Estimates for ideal, clean interfaces

Q: What does estimated r2SCAN+rVV10 give for a BP (111)B/Li₂O (111) stack?
A: The W_sep is 1.3 J/m2.

Task: estimate the estimated r2SCAN+rVV10 result for a KTaO₃ (110)/XeF₄ (102̄) stack.
Answer: W_sep 1.9 J/m2

Task: estimate the estimated r2SCAN+rVV10 result for a Nb₂B₃ (010)/YbIn (110) stack.
Answer: W_sep 3.1 J/m2

Task: estimate the estimated r2SCAN+rVV10 result for the V (110)–anti-CdI2-type Nb₂C (011̄2) interface (remark: this method has passed no lab check, and failed one on pairs that react).
Answer: W_sep 4.3 J/m2

Q: What does estimated r2SCAN+rVV10 give for a Sr (101̄1)/NiSi (011) stack?
A: The W_sep is 2.3 J/m2.

Q: What does estimated r2SCAN+rVV10 give for a PrPt₂ (100)/Cu₂HgSiTe₄ (001) stack (remark: this method failed a lab check: work of separation)?
A: The W_sep is 2 J/m2.

Q: What does estimated r2SCAN+rVV10 give for a SnTe (111)/Li₃As (0001) stack?
A: The W_sep is 0.7 J/m2.

Task: estimate the estimated r2SCAN+rVV10 result for a Pd₅B₂ (100)/Ba₃P₂O₈ (0001) stack (remark: this method failed a lab check: work of separation).
Answer: W_sep 1.1 J/m2

Q: What does estimated r2SCAN+rVV10 give for a Pt (111)/TiSi₂ (010) [Fddd] stack?
A: The W_sep is 5 J/m2.

Q: What does estimated r2SCAN+rVV10 give for a Ti₂GaN (0001)/LaRh₂ (111) stack?
A: The W_sep is 3.2 J/m2.

Task: estimate the estimated r2SCAN+rVV10 result for P6/mmm NdGa2(0001) on P-6m2 TaN(10-11).
Answer: W_sep 3.2 J/m2

Task: estimate the estimated r2SCAN+rVV10 result for a RbCaF₃ (100)/AgGaSe₂ (101) stack.
Answer: W_sep 0.6 J/m2